Estimates for ideal, clean interfaces

film of FePt(001) on ErMg(100); ML-predicted r2SCAN+rVV10; separation work: 3.85 J/m²
film of Pt2Te3(0001) on Cu(110); ML-predicted r2SCAN+rVV10; separation work: 1.4 J/m²
film of TiN(100) on TaNi2(110); ML-predicted r2SCAN+rVV10; separation work: 2.62 J/m²
film of TaN(11-20) (P-6m2) on BiO2(100); ML-predicted r2SCAN+rVV10 (remark: this method failed a lab check: work of separation); separation work: 5.08 J/m²